At the ML model of a dielectric-dependent hybrid+SOC level, the PbTiO<sub>3</sub>/K<sub>0.5</sub>Ag<sub>0.5</sub>NbO<sub>3</sub> heterojunction, (001) orientation, at the in-plane lattice constant of LSAT (remark: this method failed a lab check) shows an E<sub>c</sub>(K<sub>0.5</sub>Ag<sub>0.5</sub>NbO<sub>3</sub>) - E<sub>c</sub>(PbTiO<sub>3</sub>) of -0.52 eV.